ML-HSE06+SOC gives the interface of AlSb with In₀.₃₁₂₅Ga₀.₆₈₇₅As₀.₉₃₇₅P₀.₀₆₂₅ grown on GaSb(001) (remark: this method failed a lab check) a conduction band lineup (second layer measured from the first layer) of -1.28 eV.
ML-HSE06+SOC gives the interface of AlSb₀.₂₅As₀.₇₅ with InP grown on InP(001) (remark: this method failed a lab check) a conduction band lineup (second layer measured from the first layer) of -0.43 eV.
ML-HSE06+SOC gives Hg0.125Zn0.875S0.1875Se0.8125/Zn0.4375Cd0.5625S on InP(001) (remark: this method failed a lab check) a conduction band lineup (second layer measured from the first layer) of -0.02 eV.
ML-HSE06+SOC gives the interface of AlSb₀.₈₇₅As₀.₁₂₅ with InAs₀.₁₂₅P₀.₅Sb₀.₃₇₅ grown on GaSb(110) (remark: this method failed a lab check) a conduction band lineup (second layer measured from the first layer) of -1.01 eV.
ML-HSE06+SOC gives the interface of Ga₀.₄₃₇₅In₀.₅₆₂₅P with Al₀.₈₁₂₅In₀.₁₈₇₅As grown on GaAs(001) (remark: this method failed a lab check) a conduction band lineup (second layer measured from the first layer) of 0.08 eV.
ML-HSE06+SOC predicts that the interface of In₀.₁₂₅Ga₀.₈₇₅As₀.₁₈₇₅Sb₀.₈₁₂₅ with AlSb₀.₅As₀.₅ grown on InAs(001) (remark: this method failed a lab check) has a conduction band lineup (second layer measured from the first layer) of 0.38 eV.
ML-HSE06+SOC gives the interface of Mg₀.₆₂₅Cd₀.₃₇₅S with In₀.₆₂₅Ga₀.₃₇₅As₀.₁₂₅P₀.₈₇₅ grown on GaAs(110) (remark: this method failed a lab check) a conduction band lineup (second layer measured from the first layer) of -0.09 eV.
ML-HSE06+SOC predicts that the interface of Al₀.₈₇₅Ga₀.₁₂₅As₀.₉₃₇₅P₀.₀₆₂₅ with Ga₀.₆₂₅Al₀.₃₇₅As grown on In₀.₇₅Al₀.₂₅As(001) (remark: this method failed a lab check) has a conduction band lineup (second layer measured from the first layer) of -0.09 eV.
ML-HSE06+SOC gives the interface of Hg₀.₄₃₇₅Mg₀.₅₆₂₅S₀.₄₃₇₅Te₀.₅₆₂₅ with AlSb₀.₅As₀.₅ grown on InAs(110) (remark: this method failed a lab check) a conduction band lineup (second layer measured from the first layer) of 0.73 eV.
ML-HSE06+SOC predicts that the interface of Mg₀.₈₇₅Hg₀.₁₂₅Te with ZnTe grown on CdTe(110) (remark: this method failed a lab check) has a conduction band lineup (second layer measured from the first layer) of -0.34 eV.
ML-HSE06+SOC predicts that the interface of Al₀.₉₃₇₅In₀.₀₆₂₅Sb with InSb₀.₂₅As₀.₇₅ grown on InAs(110) (remark: this method failed a lab check) has a conduction band lineup (second layer measured from the first layer) of -1.20 eV.
ML-HSE06+SOC gives Si0.96875Sn0.03125/AlAs0.5625P0.4375 on Si0.875Ge0.125(001) (remark: this method failed a lab check) a conduction band lineup (second layer measured from the first layer) of 0.12 eV.
ML-HSE06+SOC gives In0.3125Al0.6875As0.3125P0.6875/AlAs0.25P0.75 on GaP0.25Sb0.75(110) (remark: this method failed a lab check) a conduction band lineup (second layer measured from the first layer) of -0.20 eV.
ML-HSE06+SOC predicts that the interface of In₀.₅₆₂₅Al₀.₂₅Ga₀.₁₈₇₅As with GaSb₀.₄₃₇₅As₀.₅₆₂₅ grown on GaSb(001) (remark: this method failed a lab check) has a conduction band lineup (second layer measured from the first layer) of 0.08 eV.
ML-HSE06+SOC gives the interface of Ga₀.₆₈₇₅Al₀.₃₁₂₅Sb with Ga₀.₁₂₅Al₀.₈₇₅Sb grown on In₀.₈₇₅Al₀.₁₂₅As(001) (remark: this method failed a lab check) a conduction band lineup (second layer measured from the first layer) of 0.02 eV.
ML-HSE06+SOC predicts that In0.25Al0.75As0.4375Sb0.5625/In0.125Ga0.875As0.6875Sb0.3125 on GaSb(110) (remark: this method failed a lab check) has a conduction band lineup (second layer measured from the first layer) of -1.07 eV.